Compound	Functional	Remark	Result
amorphous Si76La19Y5 oxynitride with 30% N	ML-HSE06	a learned potential made the glass	estimated band gap (tail states included) 4.52 eV
amorphous Mg50Pd39Ti11 oxynitride with 20% N	ML-r2SCAN	a learned potential made the glass	estimated band gap (tail states included) 2.16 eV
a-Si0.8Sr0.14Mg0.06O1.8	ML-r2SCAN	a learned potential made the glass	estimated band gap (tail states included) 4.42 eV
a-Ge0.53Al0.47O1.77	ML-r2SCAN	a learned potential made the glass	estimated band gap (tail states included) 3.66 eV
a-Te0.68Ga0.2Sb0.12	ML-HSE06	a learned potential made the glass	estimated band gap (tail states excluded) 1.33 eV
a-Se0.75Ga0.11Ge0.07Sb0.07	ML-HSE06	a learned potential made the glass	estimated band gap (tail states excluded) 1.88 eV
amorphous Ge36Si5S29Se30	ML-r2SCAN+D3	a learned potential made the glass	estimated band gap (tail states excluded) 1.88 eV
amorphous Se76La14Ti10 oxynitride with 33% N	ML-r2SCAN	a learned potential made the glass	estimated band gap (tail states included) 2.08 eV
a-Si0.46Al0.24La0.2Y0.1O1.73	ML-r2SCAN	a learned potential made the glass	estimated band gap (tail states included) 4.46 eV
amorphous silicon lanthanum oxynitride (Si0.75La0.25O1.078N0.531)	ML-r2SCAN	a learned potential made the glass	estimated band gap (tail states included) 3.34 eV
a-Te0.37Ge0.32Ga0.17Se0.14	ML-r2SCAN+D3	a learned potential made the glass	estimated band gap (tail states excluded) 1.20 eV
a-Se0.72Ga0.16Ge0.12	ML-r2SCAN+D3	a learned potential made the glass	estimated band gap (tail states excluded) 1.53 eV
amorphous silicon yttrium magnesium oxynitride (Si0.69Y0.22Mg0.09O1.243N0.371)	ML-HSE06	a learned potential made the glass	estimated band gap (tail states included) 4.70 eV
a-Si0.85La0.06Sc0.05Y0.04O1.93	ML-r2SCAN	a learned potential made the glass	estimated band gap (tail states included) 4.67 eV
amorphous Si75Ti25 oxynitride with 40% N	ML-HSE06	a learned potential made the glass	estimated band gap (tail states included) 2.96 eV
amorphous silicon yttrium titanium oxynitride (Si0.58Y0.25Ti0.17O1.659N0.144)	ML-r2SCAN	a learned potential made the glass	estimated band gap (tail states included) 2.82 eV